Machine-learning estimates, not calculations

With ML-predicted r2SCAN+rVV10, we obtain for Pnma Cr3C2(101) on I-42d CuGaSe2(101) (remark: this method failed a lab check: work of separation) a work of separation W_sep of 2.13 J m-2.